Properties predicted by machine learning for real and hypothetical materials (not first-principles results)

We ran ML-DFT-r2SCAN on Mn2FeB2 in Cmmm and found that its ħω_p is 4.4 eV.